Machine-learning estimates, not calculations

* BiFeO3(11-20)/YScO3(100): estimated r2SCAN+rVV10 work of separation 2.81 J/m²
* Zn(0001)/Ag2SeO4(001): estimated r2SCAN+rVV10 (remark: this method failed a lab check: work of separation) work of separation 0.91 J/m²